| Formula | Symmetry | Theory | Result |
|---|---|---|---|
| CrNiGePt | C2 | ML-r2SCAN meta-GGA | Fermi-level spin polarization 10 % |
| C10H24Cl3HgN | P-1 | ML-r2SCAN+rVV10 shifted to the HSE06 gap | static electronic birefringence 0.072 |